Approximate values from a learned model for materials that may not exist (not first-principles results).

| formula | symmetry | case | functional | surface energy [J/m²] |
|---|---|---|---|---|
| CdHg2O3 | P42/mnm | (110) surface | ML-r2SCAN | 0.37 |
| BaCd2O3 | C2/m | (310) surface | ML-r2SCAN | 0.56 |
| Au2 Mg6 Mo1 Y4 Zn6(10-10) | No. 157 | - | ML-r2SCAN | 1.12 |
| Al1 Lu2 Pd1(211) | No. 123 | - | ML-r2SCAN | 1.40 |